ML estimates for materials that may not exist (not calculations):

La2SiO5 (100) (X1 oxyorthosilicate type)/Sb (0001) interface by ML-r2SCAN+rVV10 with HSE06 band edges -> electron injection barrier 3.65 eV
MgF2 (110) (rutile type)/Al (001) interface by ML-r2SCAN+rVV10 with HSE06 band edges -> electron injection barrier 2.36 eV
ZrO2 (−111) (baddeleyite structure)/Sn (100) interface by ML-r2SCAN+rVV10 with HSE06 band edges -> electron injection barrier 1.33 eV
Ta3N5 (110) (pseudobrookite type)/Cr (110) interface by ML-r2SCAN+rVV10 with HSE06 band edges -> electron injection barrier 0.20 eV
BaO-terminated BaZrO3 (001) (cubic perovskite type)/TiAl (101) interface by ML-r2SCAN+rVV10 with HSE06 band edges -> electron injection barrier 0.71 eV
SiO2 (0001) (quartz structure)/Na (110) interface by ML-r2SCAN+rVV10 with HSE06 band edges -> electron injection barrier 0.83 eV
RuAl(110) on LaScO3(010) (orthorhombic perovskite structure) by ML-r2SCAN+rVV10 with HSE06 band edges -> electron injection barrier 2.91 eV
Na2O (110) (antifluorite type)/Bi (0001) interface by ML-r2SCAN+rVV10 with HSE06 band edges -> electron injection barrier 1.19 eV
PbWO4 (001) (scheelite type)/Ru (0001) interface by ML-r2SCAN+rVV10 with HSE06 band edges -> electron injection barrier 1.62 eV
MgTiO3 (10−14) (ilmenite type)/Sr (111) interface by ML-r2SCAN+rVV10 with HSE06 band edges -> electron injection barrier 0.59 eV
AlPO4 (10−12) (berlinite type)/Co (0001) interface by ML-r2SCAN+rVV10 with HSE06 band edges -> electron injection barrier 2.90 eV
KBr (001) (rock salt type)/Al (111) interface by ML-r2SCAN+rVV10 with HSE06 band edges -> electron injection barrier 2.39 eV
NaCl (110) (rock salt type)/Cu3Au (111) interface by ML-r2SCAN+rVV10 with HSE06 band edges -> electron injection barrier 2.94 eV
TiAl(101) on Zr-ended CaZrO3(010) (orthorhombic perovskite structure) by ML-r2SCAN+rVV10 with HSE06 band edges -> electron injection barrier 1.56 eV
NaTaO3 (120) (orthorhombic perovskite type)/Pt3Sn (111) interface by ML-r2SCAN+rVV10 with HSE06 band edges -> electron injection barrier 0.64 eV
CuAu(101) on CaSnO3(001) (orthorhombic perovskite structure) by ML-r2SCAN+rVV10 with HSE06 band edges -> electron injection barrier 1.07 eV